Mo(111)–1L α-In2Se3 (octahedral In down) interface by ML-r²SCAN+rVV10 => unrelaxed work of adhesion 4.28 J/m²
Zn(0001)–1L WSi2N4 interface by ML-r²SCAN+rVV10 => unrelaxed work of adhesion 0.38 J/m²
NbSe2–1L SnS interface by ML-r²SCAN+rVV10 => unrelaxed work of adhesion 0.40 J/m²
monolayer ZrS2 on Cu(111) by ML-r²SCAN+rVV10 => unrelaxed work of adhesion 1.16 J/m²
NiTe2–1L SnSe2 interface by ML-r²SCAN+rVV10 => unrelaxed work of adhesion 0.32 J/m²
Pb(110)–1L ZrS3 interface by ML-r²SCAN+rVV10 => unrelaxed work of adhesion 0.41 J/m²
Cd(10-10)–1L WS2 interface by ML-r²SCAN+rVV10 => unrelaxed work of adhesion 0.40 J/m²
Ir(110)–1L InSe interface by ML-r²SCAN+rVV10 => unrelaxed work of adhesion 2.06 J/m²